Estimated by a model fitted to DFT

surrogate r2SCAN predicts that Sb migration by the interstitial mechanism in CdTe in F-43m (zinc-blende, charge +3) has a migration enthalpy of 1.13 eV. surrogate HSE06 gives the Cu interstitial as a nearest neighbour of an empty Zr lattice site in monoclinic ZrO2 (remark: shallow levels aren't counted) a depth of the +1/-1 level below the CBM of 3.75 eV.